Estimates for ideal, clean interfaces

Pa-3 PdAs2(110) on Pnma PtGe(101) / ML-estimated r2SCAN+rVV10 / work of separation: 1.79 J/m²
tetragonal BaSrTi$_2$O$_6$(100) [perovskite (110)] grown on orthorhombic SrHfO$_3$(001) / ML-estimated r2SCAN+rVV10 / work of separation: 2.94 J/m²